## non-crystalline Si<sub>0.67</sub>Y<sub>0.27</sub>Al<sub>0.06</sub>O<sub>1.499</sub>N<sub>0.224</sub>
ML-r2SCAN results
remark: a learned potential made the glass
estimated gap with tail states: 3.97 eV

## non-crystalline Si<sub>0.45</sub>Y<sub>0.37</sub>Al<sub>0.18</sub>O<sub>1.233</sub>N<sub>0.328</sub>
ML-HSE06 results
remark: a learned potential made the glass
estimated gap with tail states: 4.59 eV